Estimated by a model fitted to DFT

ML-estimated r²SCAN+rVV10 predicts that SiC(110) [F-43m] covered by orthorhombic MgTe2O5(110) has a work per unit area to separate the interface into two free surfaces of 1.7 J/m2.

ML-estimated r²SCAN+rVV10 gives tetragonal NbPd3(112) covered by orthorhombic Cu2GeTe3(121) a work per unit area to separate the interface into two free surfaces of 2.19 J/m2.

ML-estimated r²SCAN+rVV10 predicts that trigonal Te(10-10) covered by fcc Rh(100) (remark: this method failed a lab check: work of separation) has a work per unit area to separate the interface into two free surfaces of 2.79 J/m2.

ML-estimated r²SCAN+rVV10 gives bcc Mo(100) covered by hexagonal Mo2GaC(10-10) a work per unit area to separate the interface into two free surfaces of 3.78 J/m2.

ML-estimated r²SCAN+rVV10 gives Fm-3m Cu(100) on P63/mmc Lu(10-11) a work per unit area to separate the interface into two free surfaces of 3.19 J/m2.

ML-estimated r²SCAN+rVV10 predicts that Fm-3m PbTe(100) on Fm-3m PbS(110) has a work per unit area to separate the interface into two free surfaces of 0.47 J/m2.

ML-estimated r²SCAN+rVV10 gives chalcopyrite AgGaTe2(110) covered by cubic Cs2PbCl6(100) a work per unit area to separate the interface into two free surfaces of 0.16 J/m2.

ML-estimated r²SCAN+rVV10 predicts that cubic YSe(100) covered by hexagonal VB2(10-11) has a work per unit area to separate the interface into two free surfaces of 1.96 J/m2.

ML-estimated r²SCAN+rVV10 predicts that C2/m Pt3Si(110) on P4/mmm MnPd(001) has a work per unit area to separate the interface into two free surfaces of 3.95 J/m2.

ML-estimated r²SCAN+rVV10 predicts that palmierite-type Ba3V2O8(0001) covered by hexagonal Cd(0001) (remark: this method failed a lab check: work of separation) has a work per unit area to separate the interface into two free surfaces of 0.48 J/m2.

ML-estimated r²SCAN+rVV10 predicts that cubic C(100) covered by hexagonal Pt2B(0001) (remark: this method failed a lab check: work of separation) has a work per unit area to separate the interface into two free surfaces of 3.87 J/m2.

ML-estimated r²SCAN+rVV10 predicts that Fm-3m Cu(110) on I4/m Nb5Se4(100) has a work per unit area to separate the interface into two free surfaces of 0.97 J/m2.

ML-estimated r²SCAN+rVV10 predicts that cubic LuNiSb(100) covered by cubic BaO(100) has a work per unit area to separate the interface into two free surfaces of 1.19 J/m2.

ML-estimated r²SCAN+rVV10 predicts that Fm-3m LaMg3(110) on P2/c InNbO4(110) (remark: this method failed a lab check: work of separation) has a work per unit area to separate the interface into two free surfaces of 2.69 J/m2.

ML-estimated r²SCAN+rVV10 gives orthorhombic AuSn4(001) covered by trigonal Ta2C(0001) a work per unit area to separate the interface into two free surfaces of 2.89 J/m2.

ML-estimated r²SCAN+rVV10 predicts that hexagonal Ti2GaC(0001) covered by cubic Pd3Sn(111) has a work per unit area to separate the interface into two free surfaces of 4.26 J/m2.

ML-estimated r²SCAN+rVV10 predicts that the molybdenum disilicide-type MoSi2(101)/Re(0001) interface (remark: this method has passed no lab check, and failed one on pairs that react) has a reversible work per unit area to separate the interface into two free surfaces of 4.57 J/m2.

ML-estimated r²SCAN+rVV10 predicts that cubic GaAs(111)B covered by cubic Mg2Ge(111) has a work per unit area to separate the interface into two free surfaces of 1.22 J/m2.

ML-estimated r²SCAN+rVV10 predicts that CsCl-type ThTe(110) covered by orthorhombic Ta5B6(111) has a work per unit area to separate the interface into two free surfaces of 2.73 J/m2.

ML-estimated r²SCAN+rVV10 predicts that hcp Lu(0001) covered by orthorhombic BaPd(111) has a work per unit area to separate the interface into two free surfaces of 2.12 J/m2.

ML-estimated r²SCAN+rVV10 gives orthorhombic Ag2SeO4(011) covered by hexagonal PdTe(10-10) (remark: this method failed a lab check: work of separation) a work per unit area to separate the interface into two free surfaces of 0.7 J/m2.

ML-estimated r²SCAN+rVV10 gives monoclinic NbAs2(001) covered by tetragonal Sn(101) a work per unit area to separate the interface into two free surfaces of 2.05 J/m2.

ML-estimated r²SCAN+rVV10 gives hexagonal Re(10-10) covered by β-WP2(010) a work per unit area to separate the interface into two free surfaces of 3.25 J/m2.

ML-estimated r²SCAN+rVV10 predicts that rhombohedral BaGeF6(10-10) covered by cubic BaS(100) has a work per unit area to separate the interface into two free surfaces of 0.32 J/m2.

ML-estimated r²SCAN+rVV10 predicts that rhombohedral BaSiF6(10-10) covered by orthorhombic TaNi3(010) (remark: this method failed a lab check: work of separation) has a work per unit area to separate the interface into two free surfaces of 0.51 J/m2.

ML-estimated r²SCAN+rVV10 predicts that cubic NbC(100) covered by cubic Ir(111) has a work per unit area to separate the interface into two free surfaces of 3.46 J/m2.

ML-estimated r²SCAN+rVV10 predicts that Rh(001) on TiSi-ended Ti5Si3(0001) (Mn5Si3 structure) (remark: this method has passed no lab check, and failed one on pairs that react) has a reversible work per unit area to separate the interface into two free surfaces of 5.25 J/m2.

ML-estimated r²SCAN+rVV10 gives Pm-3m FeNi3(110) on P41212 SiO2(100) (remark: this method failed a lab check: work of separation) a work per unit area to separate the interface into two free surfaces of 2.59 J/m2.

ML-estimated r²SCAN+rVV10 predicts that cubic LaMg(100) covered by cubic HoTl(100) has a work per unit area to separate the interface into two free surfaces of 2.04 J/m2.

ML-estimated r²SCAN+rVV10 predicts that cubic CdF2(110) covered by fcc Au(100) (remark: this method failed a lab check: work of separation) has a work per unit area to separate the interface into two free surfaces of 0.8 J/m2.

ML-estimated r²SCAN+rVV10 predicts that I4/m Ga2Te5(101) on Pm-3m RbCaF3(110) has a work per unit area to separate the interface into two free surfaces of 0.58 J/m2.

ML-estimated r²SCAN+rVV10 predicts that cubic PbSe(110) covered by tetragonal Sn(110) (remark: this method failed a lab check: work of separation) has a work per unit area to separate the interface into two free surfaces of 0.66 J/m2.